Estimated by a model fitted to DFT

surrogate r2SCAN+rVV10 gives NaF(100) [Fm3̄m] deposited on SrO(100) [Fm3̄m] a work of separation of 0.38 J/m².
surrogate r2SCAN+rVV10 gives Cd(0001) [P6₃/mmc] deposited on ErMg(100) [Pm3̄m] a work of separation of 1.93 J/m².
surrogate r2SCAN+rVV10 gives GaSb(110) [F4̄3m] deposited on RbDyO₂(0001) [R3̄m] a work of separation of 0.25 J/m².
surrogate r2SCAN+rVV10 predicts that Fd-3m ZnRh2O4(100) on P4/nmm PbBrF(001) has a work of separation of 0.97 J/m².
surrogate r2SCAN+rVV10 gives SrSn(010) [Cmcm] deposited on Li₃PO₄(100) [Pnma] (remark: this method failed a lab check: work of separation) a work of separation of 0.74 J/m².
surrogate r2SCAN+rVV10 predicts that AlP(110) [F4̄3m] deposited on ZnF₂(110) [P4₂/mnm] has a work of separation of 1.63 J/m².
surrogate r2SCAN+rVV10 predicts that Zr(0001) on Pd2Si(10−11) (Fe2P structure) (remark: this method has passed no lab check, and failed one on pairs that react) has a work of separation of 3.79 J/m².
surrogate r2SCAN+rVV10 gives Ti₂AlN(0001) [P6₃/mmc] deposited on NbN(101̄0) [P6̄m2] a work of separation of 4.94 J/m².
surrogate r2SCAN+rVV10 gives P4/mmm PdHg(110) on Fm-3m Cu(100) a work of separation of 2.52 J/m².
surrogate r2SCAN+rVV10 predicts that MnIr(112) [P4/mmm] deposited on SmRh(100) [Pm3̄m] has a work of separation of 4.16 J/m².
surrogate r2SCAN+rVV10 predicts that the interface between Ni(111) and B-ended HfB₂(0001) (remark: this method has passed no lab check, and failed one on pairs that react) has a work of separation of 5.24 J/m².
surrogate r2SCAN+rVV10 predicts that ZnSiN₂(010) [Pna2₁] deposited on ZrS₃(001) [P2₁/m] has a work of separation of 0.37 J/m².
surrogate r2SCAN+rVV10 predicts that AlAs(100) [F4̄3m] deposited on TiS₂(0001) [P3̄m1] has a work of separation of 0.68 J/m².
surrogate r2SCAN+rVV10 predicts that I-42d CuInSe2(110) on Amm2 BaTiO3(010) has a work of separation of 1.01 J/m².
surrogate r2SCAN+rVV10 gives YP(100) [Fm3̄m] deposited on V(110) [Im3̄m] a work of separation of 2.64 J/m².
surrogate r2SCAN+rVV10 predicts that Pd₃S(001) [Cmcm] deposited on ZrGe₂(010) [Cmcm] has a work of separation of 2.79 J/m².
surrogate r2SCAN+rVV10 predicts that P-4m2 CdZnTe2(001) [zincblende (100)] on Fm-3m KCl(100) has a work of separation of 0.32 J/m².
surrogate r2SCAN+rVV10 predicts that the interface between Sr(111) and RhSi(110) (remark: this method has passed no lab check, and failed one on pairs that react) has a work of separation of 2.22 J/m².
surrogate r2SCAN+rVV10 gives Fm-3m ErAs(100) on P63/mmc Sr(10-11) a work of separation of 1.16 J/m².
surrogate r2SCAN+rVV10 predicts that Pmmn TaNi3(010) on P42/mnm GeO2(100) (remark: this method failed a lab check: work of separation) has a work of separation of 2.76 J/m².
surrogate r2SCAN+rVV10 gives Ru(0001) [P6₃/mmc] deposited on SrY₂O₄(100) [Pnma] (remark: this method failed a lab check: work of separation) a work of separation of 0.93 J/m².
surrogate r2SCAN+rVV10 predicts that Ta₂Si(101) [I4/mcm] deposited on TaC(100) [Fm3̄m] has a work of separation of 3.4 J/m².
surrogate r2SCAN+rVV10 gives V₃B₄(110) [Immm] deposited on ZrC(100) [Fm3̄m] a work of separation of 3.22 J/m².
surrogate r2SCAN+rVV10 gives Mo(110) [Im3̄m] deposited on MgTe(101̄0) [P6₃mc] (remark: this method failed a lab check: work of separation) a work of separation of 1.51 J/m².